# Surrogate-model predictions for materials that may not exist (not calculations)

When the (210) surface of Lu2Se3 (Fd-3m) is calculated with ML-r2SCAN, the VBM depth below vacuum is 5.6 eV.
When the point defect v_S in monoclinic Zr2TeS6 (C2/m, No. 12) is calculated with ML-DD-RSH-CAM (remark: further charges may be stable), the transition level ε(0/-) measured from the VBM is 1.4 eV.
We ran ML-r2SCAN on orthorhombic Zn6AgRh5 (Immm, No. 71) and found that its formation energy from the elements is -0.4 eV/atom.
We ran ML-r2SCAN+rVV10 on bilayer CdSb2F12 (remark: this method failed a lab check) and found that its interfacial work of separation is 0.30 J m⁻².
We ran ML-r2SCAN+rVV10 on trigonal Mn2YEuTe10S (P3m1, No. 156) and found that its compression modulus is 31 GPa.
We ran ML-r2SCAN+rVV10 on a-Nb0.24Ge0.48S0.28 (remark: a learned potential made the glass) and found that its elastic modulus is 77 GPa.
When RhBi deposited on Si (111), with segregated Se is calculated with ML-r2SCAN with HSE06 band edges (remark: this method failed a lab check), the electron barrier height is 0.5 eV.
When monolayer PtTe2 on IrO2(110) is calculated with ML-r2SCAN+rVV10, the Wad (unrelaxed) is 1.2 J m⁻².
We ran ML-HSE06 on CaVO3 (R3m) and found that its estimated band gap is 1.6 eV.
When tetragonal Pb2Mg2Ag (P4/nmm, No. 129) is calculated with ML-r2SCAN, the G is 11 GPa.
We ran ML-HSE06 on orthorhombic Mg12Si3O20H4 (P2_12_12, No. 18) and found that its estimated band gap is 6.4 eV.
We ran ML-r2SCAN+U on the neutral point defect v_Ce in tetragonal MnCeLi2O4 (I-4m2, No. 119) (μ_Ce at the Ce-rich limit) and found that its E_form is 8.2 eV.